Estimates, from a fitted model

For each compound: ML-estimated band gap E_g [electron volts]; ML-estimated thermal conductivity [W/(cm K)]; ML-estimated enthalpy of formation ΔH_f [eV/atom]; ML-estimated microhardness [GPa]
B14CoGa 1.6 0.28 -0.11 25.6
Ca2GeB2O7 5.9 0.058 -2.90 9.1
Sm2Ti0.5Ru1.5O7 0.63 0.020 -2.72 11.9
Ba2Ca2OSb2 1.0 0.010 -1.78 2.76
EuO12Pr7 3.3 0.023 -3.68 7.9
CdLiSb 0.62 0.031 -0.44 2.06
Se5Y2Zr 1.0 0.013 -1.90 3.23
tetragonal Al2O5S2Ti2 (I4/mmm, tetragonal) 2.1 0.045 -2.81 7.8
SnH22C16Br6O2F2 2.8 0.015 -0.29 1.20
K2.76Na0.24P 1.2 0.010 -0.42 0.85
Au2CeO2 2.0 0.018 -1.78 3.51
BrHg3SbSe4 2.0 0.0035 -0.33 0.78
Sn0.35Te0.45Pb0.55Se0.65 0.27 0.0056 -0.42 0.69
Cu9Ge6Ho2O24 2.7 0.031 -1.73 8.5
Cd0.4Mg0.6Ga2Se2S2 2.9 0.017 -0.98 3.14
La6BN3Te6 1.5 0.016 -1.66 3.14
strontium phosphide (Sr3P2) 1.4 0.018 -1.20 2.41
tetragonal Fe2MoO6 (P42/mnm, tetragonal) 1.6 0.067 -1.79 7.6
AsCs3P2Se11 1.9 0.0058 -0.58 0.85
KO3ReS 3.1 0.023 -1.61 3.10
NiSe4SnSr 1.1 0.009 -0.90 1.90
Gd2O12Pb6W 2.8 0.009 -2.00 3.09
orthorhombic Ge2KP3 (Cmc21, orthorhombic) 1.5 0.052 -0.29 4.29
Ge3Mo4Se14 1.0 0.045 -0.54 2.73
BaNa2O12V4 2.8 0.017 -2.55 3.85
Ba2HgSe3 2.0 0.0060 -1.63 1.33
Sr2Ni0.7Zn0.3SO6 4.4 0.019 -2.44 5.2
Br7GaHf3Se2 1.9 0.0075 -1.46 1.84
K3SbSe11Ta2 1.5 0.0063 -0.80 1.18
ClInO4 5.7 0.021 -0.58 1.61
Si0.8Sn0.2 0.79 0.29 0.02 7.3
LiTa0.8Nb0.2O3 4.2 0.034 -2.92 8.4